Estimates for ideal, clean interfaces

| Crystal | Theory | Remark | Result |
|---|---|---|---|
| Al (111)/anti-rutile-structured Ti2N (110) | ML-r²SCAN+rVV10 | this method has passed no lab check, and failed one on pairs that react | reversible work per unit area to separate the interface into two free surfaces 3.1 J/m2 |
| Heusler Co2FeSi (110)/orthorhombic Ca3AsN (100) interface | ML-r²SCAN+rVV10 | this method failed a lab check: work of separation | work per unit area to separate the interface into two free surfaces 1.7 J/m2 |
| tetragonal TiSb2 (110)/cubic TiN (100) interface | ML-r²SCAN+rVV10 | - | work per unit area to separate the interface into two free surfaces 1.2 J/m2 |
| cubic LaSe (100)/tetragonal SnO2 (100) interface | ML-r²SCAN+rVV10 | this method failed a lab check: work of separation | work per unit area to separate the interface into two free surfaces 2.5 J/m2 |
| P6/mmm ScB2(11-20) on Fm-3m ThN(110) | ML-r²SCAN+rVV10 | - | work per unit area to separate the interface into two free surfaces 2.3 J/m2 |
| cubic NbO (100)/half-Heusler VFeSb (100) interface | ML-r²SCAN+rVV10 | this method failed a lab check: work of separation | work per unit area to separate the interface into two free surfaces 3.5 J/m2 |
| Pnma TiSi(110) on P4/nmm BiOI(001) | ML-r²SCAN+rVV10 | this method failed a lab check: work of separation | work per unit area to separate the interface into two free surfaces 0.5 J/m2 |
| Fd-3m Si(111) on Pnma SrCO3(100) | ML-r²SCAN+rVV10 | - | work per unit area to separate the interface into two free surfaces 1.1 J/m2 |
| C49 ZrSi2 (010)/orthorhombic PtSi (100) interface | ML-r²SCAN+rVV10 | - | work per unit area to separate the interface into two free surfaces 3.7 J/m2 |
| R-3m NaN3(01-12) on Pa-3 FeS2(100) | ML-r²SCAN+rVV10 | - | work per unit area to separate the interface into two free surfaces 0.5 J/m2 |
| P4/mmm FePd(001) on P4/nmm LiOH(001) | ML-r²SCAN+rVV10 | this method failed a lab check: work of separation | work per unit area to separate the interface into two free surfaces 0.6 J/m2 |
| cubic ScPt3 (110)/cubic AlAs (100) interface | ML-r²SCAN+rVV10 | this method failed a lab check: work of separation | work per unit area to separate the interface into two free surfaces 3.2 J/m2 |
| orthorhombic YCuS2 (001)/tetragonal K2PdCl4 (100) interface | ML-r²SCAN+rVV10 | - | work per unit area to separate the interface into two free surfaces 0.3 J/m2 |
| orthorhombic VB (010)/anti-Ruddlesden–Popper Ca4Bi2O (001) interface | ML-r²SCAN+rVV10 | this method failed a lab check: work of separation | work per unit area to separate the interface into two free surfaces 1.5 J/m2 |
| orthorhombic SiSe2 (010)/cubic LuNiSb (110) interface | ML-r²SCAN+rVV10 | - | work per unit area to separate the interface into two free surfaces 0.8 J/m2 |
| scheelite-type SrZnF4 (001)/wolframite NiWO4 (120) interface | ML-r²SCAN+rVV10 | - | work per unit area to separate the interface into two free surfaces 1 J/m2 |
| cubic Fe (100)/orthorhombic SiSe2 (010) interface | ML-r²SCAN+rVV10 | this method failed a lab check: work of separation | work per unit area to separate the interface into two free surfaces 1.9 J/m2 |
| bcc Cr (111)/fcc Pb (111) interface | ML-r²SCAN+rVV10 | - | work per unit area to separate the interface into two free surfaces 2.2 J/m2 |
| cubic ScPt3 (100)/tetragonal CuInSe2 (110) interface | ML-r²SCAN+rVV10 | this method failed a lab check: work of separation | work per unit area to separate the interface into two free surfaces 1.9 J/m2 |
| body-centered tetragonal In (001)/hcp Os (0001) interface | ML-r²SCAN+rVV10 | - | work per unit area to separate the interface into two free surfaces 2.9 J/m2 |
| orthorhombic SrCaGe (001)/orthorhombic CaBr2 (100) interface | ML-r²SCAN+rVV10 | - | work per unit area to separate the interface into two free surfaces 0.5 J/m2 |
| tetragonal FePd (001)/tetragonal YSi2 (103) interface | ML-r²SCAN+rVV10 | - | work per unit area to separate the interface into two free surfaces 4.1 J/m2 |
| tetragonal Th2N2Te (101)/tetragonal AgInSe2 (101) interface | ML-r²SCAN+rVV10 | - | work per unit area to separate the interface into two free surfaces 1 J/m2 |
| Cr (110)/WC-terminated ζ-Fe2N-structured W2C (110) | ML-r²SCAN+rVV10 | this method has passed no lab check, and failed one on pairs that react | reversible work per unit area to separate the interface into two free surfaces 4.5 J/m2 |